Crystal	Space group	Case	Functional	Monoisotopic lattice thermal conductivity [W m-1 K-1]
monoclinic NaZrO(PO4)	P21/c, No. 14	at 300 K	ML-r2SCAN	2.07